{"formula": "VIr3/3C-SiC(001)", "xc": "ML-r2SCAN with HSE06 band edges", "remark": "this method failed a lab check", "Schottky barrier height for electrons [eV]": 0.76}
{"formula": "non-crystalline Si0.46Ta0.44B0.1O1.062N0.738", "xc": "ML-r2SCAN+rVV10", "remark": "a learned potential made the glass", "E [GPa]": 119}
{"formula": "CdZnS2", "sg": "P-4m2", "case": "N on S's site", "xc": "ML-r2SCAN with HSE06 band edges", "remark": "further charges may be stable", "(0/-1) acceptor level above the valence band [eV]": 0.60}
{"formula": "Ta2Si/Ga2AsP(001)", "xc": "ML-r2SCAN with HSE06 band edges", "remark": "this method failed a lab check", "Schottky barrier height for electrons [eV]": 0.97}
{"formula": "NiTe2/single-layer GaS", "xc": "ML-r2SCAN+rVV10", "energy per unit area to separate the interface into unrelaxed slabs [J/m2]": 0.24}
{"formula": "Ce12Si3Te3Se4S2", "sg": "No. 194", "xc": "ML-r2SCAN+rVV10", "predicted band gap [eV]": 0.00}
{"formula": "LiTc2NiN", "sg": "P4/mmm", "xc": "ML-r2SCAN", "predicted band gap [eV]": 0.00}
{"formula": "ScTaO4 (scandium tantalum oxide)", "sg": "No. 119", "xc": "ML-r2SCAN0", "remark": "without LO-TO splitting", "highest-frequency Γ mode without LO–TO splitting [cm-1]": 797}
{"formula": "GaPO4(0001)/KI(110)", "xc": "ML-r2SCAN+rVV10 with HSE06 band edges", "VBM of GaPO4 relative to KI [eV]": -2.27}
{"formula": "InAs/Al0.6875Ga0.3125Sb on InP(001)", "xc": "ML-HSE06 + SOC", "remark": "this method failed a lab check", "CBM of Al0.6875Ga0.3125Sb relative to InAs [eV]": 1.07}
{"formula": "P-3m1 SnS2(0001) on R-3 Ba2BiSbO6(0001)", "xc": "ML-r2SCAN+rVV10 with HSE06 band edges", "VBM of SnS2 relative to Ba2BiSbO6 [eV]": -1.81}
{"formula": "InBi/AlN(000-1)", "xc": "ML-r2SCAN", "interfacial energy per unit area (γ_int) [J/m2]": 1.94}
{"formula": "Au(110)/single-layer BiOCl", "xc": "ML-r2SCAN+rVV10 with HSE06 band edges", "remark": "this method failed a lab check", "Schottky barrier height for electrons [eV]": -0.09}
{"formula": "Tl2NaIrF6 (thallium sodium iridium fluoride)", "sg": "No. 225", "xc": "ML-HSE06", "predicted band gap [eV]": 3.62}
{"formula": "Ta2Te5 (tantalum telluride)", "sg": "No. 11", "xc": "ML-r2SCAN+rVV10, from the Fermi surface", "average plasma frequency [eV]": 1.72}
{"formula": "Ti18Se2S4O3", "sg": "No. 10", "case": "(001) slab", "xc": "ML-r2SCAN", "specific surface energy [J/m2]": 1.25}
{"formula": "NbCrRuSi (niobium chromium ruthenium silicide)", "sg": "No. 216", "xc": "ML-r2SCAN", "plasma energy [eV]": 2.87}
{"formula": "non-crystalline 58.7Ta2O5–25.4HfO2–15.9ZrO2 (mol%)", "xc": "ML-r2SCAN", "remark": "a learned potential made the glass", "static dielectric constant": 19.0}
{"formula": "Hg4Zn3BeSe8 (mercury zinc beryllium selenide)", "sg": "No. 81", "case": "(100) slab", "xc": "ML-r2SCAN", "valence band maximum below the vacuum level [eV]": 5.72}
{"formula": "Nb7Rh2B11 (niobium rhodium boride)", "sg": "No. 63", "case": "(132) slab", "xc": "ML-r2SCAN", "adsorption energy of H2O calculated with the r²SCAN functional [eV]": -0.91}
{"formula": "bilayer AuTeCl", "xc": "ML-r2SCAN+rVV10", "remark": "this method failed a lab check", "work of adhesion (W_ad) [J/m2]": 0.272}
{"formula": "Ti12Ga6Ni3Au7", "sg": "Ama2", "xc": "ML-PBEsol + SOC", "ρ(300 K) [μΩ·cm]": 152}
{"formula": "SrMgMo6Te8 (strontium magnesium molybdenum telluride)", "sg": "No. 148", "xc": "ML-HSE06", "predicted band gap [eV]": 0.84}
{"formula": "YSe/4H-SiC(000-1)", "xc": "ML-r2SCAN with HSE06 band edges", "remark": "this method failed a lab check", "Schottky barrier height for electrons [eV]": 2.85}